Surrogate-model predictions

4H-SiC, C-site S with an adjacent C vacancy [-2]
functional: estimated r2SCAN
hopping barrier for long-range diffusion: 4 eV